Surrogate-model predictions

Crystal & Space group & Case & Functional & Result \\
\hline
4H-SiC & - & extra Be atom between lattice sites as a nearest neighbour of Mg substituting for C & ML-estimated HSE06 & binding energy with pair and constituents neutral 4.2 eV \\
molybdenite (MoS2) & P63/mmc & interstitial Co next to interstitial H & surrogate HSE06 & binding energy of the neutral pair 1.06 eV \\
anatase (TiO2) & - & Cu at a site normally held by Ti immediately neighbouring the V_Ti defect & estimated HSE06 & binding energy of the neutral pair 0.93 eV \\
baddeleyite-type HfO2 & - & P_Hf-Ni_i pair & ML-predicted HSE06 & pair binding energy (P_Hf(-1) + Ni_i(0) → P_Hf–Ni_i(-1)) 1.42 eV \\
silicon & - & nearest-neighbour pair of one Ni atom in an interstitial position and the N_i defect & ML-predicted HSE06 & binding energy when E_F lies at the conduction band's bottom 0.86 eV \\
InGaZnO4 & P2/m & Mn on Zn's site next to Sc on In's site, an ordered alloy & ML-HSE06 & charge-neutral pair binding energy 0.01 eV \\
ceria (CeO2) & Fm-3m & complex of the N_i defect and a single Y atom replacing Ce at nearest-neighbour separation & surrogate HSE06 & association energy for Y_Ce(-1) + N_i(+2) → Y_Ce–N_i(+1) 0.82 eV \\
monoclinic ZrO2 & - & As on Zr's site next to Y on Zr's site & surrogate HSE06 & energy lowering upon pairing, As_Zr(-3) + Y_Zr(-1) → As_Zr–Y_Zr(-4) -0.35 eV \\
theta-Al2O3 & C2/m & complex of B in place of one Al atom and a N atom occupying an O site & surrogate HSE06 & binding energy (positive if they attract) (B_Al(+1) + N_O(+2) → B_Al–N_O(+3)) 1.81 eV \\
zinc-blende CdTe & - & nearest-neighbour configuration of an empty Te lattice site and substitutional Si on the Cd site & estimated HSE06 & binding energy in the neutral charge state 0.57 eV \\
beta-Ga2O3 & - & first-neighbour pair formed by one N atom in place of a host O atom and Se substituting for O & ML-estimated HSE06 & fixed-charge binding energy (q = +2) 1.15 eV \\
wurtzite GaN & P63mc & Zn substituting for Ga next to a Fe interstitial & ML-HSE06 & binding energy (positive if they attract) (Zn_Ga(-1) + Fe_i(+2) → Zn_Ga–Fe_i(+1)) 1.55 eV \\
germanium & - & Au_Ge-Bi_Ge pair & ML-HSE06 & binding energy of the -1 complex 0.83 eV \\
β-Si3N4 & - & Be_Si-C_Si pair & estimated HSE06 & binding energy (positive if they attract) (Be_Si(0) + C_Si(+1) → Be_Si–C_Si(+1)) 1.35 eV \\
zinc-blende GaP & - & interstitial vanadium next to interstitial F & ML-estimated HSE06 & pairing energy for E$_F$ at midgap (isolated defects minus complex) 0.89 eV \\
rhombohedral LaAlO3 & - & nearest-neighbor pair of Lu replacing a La atom and a Ca_Al substitution & surrogate HSE06 & neutral complex dissociation energy 0.31 eV \\
bulk hexagonal BN & - & first-neighbour pair formed by Ni at a site normally held by B and the Be-on-B substitution & estimated HSE06 & binding energy (Fermi level at the valence band's top) 1.16 eV \\
rock-salt MgO & - & Ge on Mg's site next to La on Mg's site & surrogate HSE06 & binding energy for E_F pinned at the conduction band's bottom 1.33 eV \\
2H-WSe2 & P63/mmc & Sn atom occupying a W site next to a K_i interstitial & estimated HSE06 & E_B (neutral) 1.55 eV \\
diamond & - & Fe interstitial as a nearest neighbour of B on the C sublattice & ML-HSE06 & binding energy of the +1 complex 2.97 eV \\
bixbyite In2O3 & Ia-3 & complex of one Ca atom in place of a host In atom and Ga substituting for In at nearest-neighbour separation & ML-predicted HSE06 & binding energy (positive if they attract) (between neutral defects) 0.36 eV \\
HfZrO4 & Pc & Al on Hf's site next to Mn on Hf's site, an ordered alloy & ML-predicted HSE06 & binding energy (positive if they attract) (Al_Hf(-1) + Mn_Hf(-2) → Al_Hf–Mn_Hf(-3)) -0.13 eV \\
α-quartz SiO2 & - & interstitial Fe next to interstitial K & ML-estimated HSE06 & binding energy of the complex formed via Fe_i(0) + K_i(-1) → Fe_i–K_i(-1) 0.83 eV \\
CuAu-type InGaAs2 & - & Na at a Ga site next to an Y_In substitution, an ordered alloy & estimated HSE06 & binding energy (positive if they attract) (Fermi level at the valence band's top) 0.09 eV \\
InP (indium phosphide) & - & W-for-In substitution complexed with vanadium at an interstitial site & ML-predicted HSE06 & E_b for W_In⁺ + vanadiumᵢ⁰ ⇌ (W_In-vanadiumᵢ)⁺ (energy released on pairing) 0.95 eV \\
alpha-CaF2 & - & Al on Ca's site next to Ge on Ca's site & surrogate HSE06 & binding energy for all-neutral constituents 1.56 eV \\
zinc-blende ZnSe & - & interstitial Cr and F at a site normally held by Se on neighbouring sites & ML-HSE06 & binding energy (positive if they attract) (F_Se(+1) + Cr_i(0) → F_Se–Cr_i(+1)) 0.67 eV \\
bixbyite Y2O3 & - & Ca on Y's site next to Sn on Y's site & ML-predicted HSE06 & complex binding energy for total charge 0 0.39 eV \\
wurtzite BeO & - & calcium in place of one beryllium atom paired with a W_Be substitution & ML-predicted HSE06 & energy released by the reaction Ca_Be(0) + W_Be(-2) → Ca_Be–W_Be(-2) 0.65 eV \\
zinc-blende GaAs & F-43m & complex of substitutional S on the As site and one P atom in place of a host Ga atom at nearest-neighbour separation & ML-HSE06 & binding energy at E_F = the conduction band's bottom 0.84 eV \\
wurtzite AlN & P63mc & C_Al-Sc_Al pair & surrogate HSE06 & binding energy of the neutral pair 0.61 eV \\
cubic Sc2O3 & - & nearest-neighbour pair of Sb at a site normally held by Sc and substitutional Sb on the Sc site & estimated HSE06 & binding energy of the pair in charge state +4 -0.87 eV \\